A fitted model's guesses for known or invented materials (not simulated directly).

Crystal	Theory	Remark	Static dielectric constant
a-Hf-Al-Ti-Sc-O (cation ratio Hf:Al:Ti:Sc = 44:24:20:12)	ML-r2SCAN	a learned potential made the glass	18.3
amorphous Ir74Al16Nb10 oxide	ML-r2SCAN	a learned potential made the glass	13.9
amorphous Si/Al-doped CaO (11 cation % Si and 11 cation % Al)	ML-r2SCAN	a learned potential made the glass	12.2
amorphous Si61La25B14 oxynitride with 48% N	ML-r2SCAN	a learned potential made the glass	11.6
a-Ta-Si-Sr-O (cation ratio Ta:Si:Sr = 49:29:22)	ML-r2SCAN	a learned potential made the glass	12.0
amorphous Ni60Si29Ta11 oxide	ML-r2SCAN	a learned potential made the glass	9.5
a-Si24Ca16.7O48.6N10.7	ML-r2SCAN	a learned potential made the glass	9.0
amorphous niobium-cobalt alloy (77 at.% Nb and 23 at.% Co, mass density 2.618 g cm⁻³)	ML-r2SCAN	a learned potential made the glass	18.1
a-Ti-Hf-Nb-O (cation ratio Ti:Hf:Nb = 52:34:14)	ML-r2SCAN	a learned potential made the glass	24.8
amorphous As50Ge27Ag23 oxide	ML-r2SCAN	a learned potential made the glass	10.2
amorphous Sb27Y9Sn10Se54	ML-r2SCAN	a learned potential made the glass	30.9
a-Hf38.7O29.4N31.9	ML-r2SCAN	a learned potential made the glass	25.4
a-B0.532C0.106N0.362:H (53 at.% H, mass density 1.964 g cm⁻³)	ML-r2SCAN	a learned potential made the glass	5.56
a-ZTO (Sn:Zn = 54:46)	ML-r2SCAN	a learned potential made the glass	14.6
a-W-Zn-O (cation ratio W:Zn = 69:31)	ML-r2SCAN	a learned potential made the glass	10.6
a-W-La-B-O (cation ratio W:La:B = 69:19:12)	ML-r2SCAN	a learned potential made the glass	10.7